Approximate values: calculated results with some random noise added.

Density functional theory with approximate r²SCAN puts the energy barrier for three-dimensional migration for Au migration by the interstitial mechanism in TiO2 (I41/amd, anatase, charge +3) at 1.6 eV.
Turning to Sn in place of Si at the interface of GaP on Si(001) (0.84×10¹⁴ per cm²), the approximate r²SCAN band line-up shift (GaP minus Si) amounts to about 0.0 eV.
Approximate r²SCAN association energy (Be(C)[-2] + S(C)[+2] ⇌ (Be(C)-S(C))[0], isolated defects minus complex) for a Be(C)-S(C) pair in diamond (C): about 6.4 eV.
The approximate r2SCAN+rVV10 data give the work of adhesion W_adh for rigid separation for monolayer PdSe2 on VTe2 as about 0.4 J m⁻².
Modelling a C(Al)-Mg(Al) pair in α-Al2O3 with approximate r²SCAN, one finds that the (0/+1) charge transition level above the VBM is about 0.7 eV.
Going by approximate PBE0, the (-2/0) charge transition level above the VBM for interstitial H next to interstitial H in HfSiO4 (I41/amd) should be about 6.47 eV.
Going by approximate r²SCAN, the upper-bound migration energy Em parallel to the (1 0 0) plane for C migration by the interstitial mechanism in ZrO2 (P21/c, monoclinic, charge +4) should be 1.3 eV.
The approximate HSE06 functional places the migration energy (Em) parallel to [0 0 1] for migration of the vanadium interstitial in orthorhombic N2OSi2 (q = +2, unpaired electrons: 3) at 0.12 eV.
With the approximate HSE06 functional, the metastable (-1/0) charge transition level below the CBM for an Al(La)-Ge(La) pair in hexagonal La2O3 works out to 2.8 eV.
Density functional theory with approximate r2SCAN+rVV10 with HSE06 band edges puts the electron barrier height for AlB2-type YSi2(11-20) on a pyrochlore La2Zr2O7(110) substrate (remark: this method failed a lab check: a barrier's change between two metals on one substrate) at about 1.11 eV.
Checked the approximate r²SCAN association energy (Ga(In)[0] + F(i)[0] ⇌ (Ga(In)-F(i))[0], isolated defects minus complex) for a Ga(In)-F(i) pair in cubic In2O3 (remark: Ga_In–F_i can rearrange into a lower defect; F_i can rearrange into a lower defect) and got 0.59 eV.
With the approximate HSE06 functional, the energy barrier for three-dimensional migration for migration of the La interstitial in corundum Al2O3 (q = +3) (remark: r2SCAN's barrier changed by -0.49 eV from the smaller supercell to the larger, so it may not be converged in the cell's size; In r2SCAN a form with the displaced host atom further from the guest, or the host further rearranged, lies up to 0.6 eV below the lowest compact form) works out to about 4.21 eV.
Density functional theory with approximate HSE06 puts the association energy (Ga(Al)[-2] + Zr(Al)[0] ⇌ (Ga(Al)-Zr(Al))[-2], isolated defects minus complex) for Ga on Al's site next to Zr on Al's site in α-Al2O3 (R-3c) (remark: some electrons of Ga_Al–Zr_Al(-2) may be the host's own; some electrons of Ga_Al(-2) may be the host's own) at 1.46 eV.
The interface segregation energy with respect to a bulk-like site in Si0.5Ge0.5 that approximate HSE06 assigns to Zn_Ge or Zn_Si at the Si0.5Ge0.5/Si(111) interface (1.95×10¹⁴ per cm²) (remark: the alloy is an ordered stand-in) is about 0.1 eV.
Based on approximate r2SCAN+rVV10, the work of adhesion W_adh for rigid separation for single-layer PdS2 on a TiN(110) electrode (remark: the sheet didn't stay whole) is estimated at about 2.57 J m⁻².
